Machine-learning estimates, not calculations

ML-r2SCAN+rVV10 predicts that RhTe(10-10)/Mo3Al2C(100) has an ideal work of separation of 2.18 J/m^2.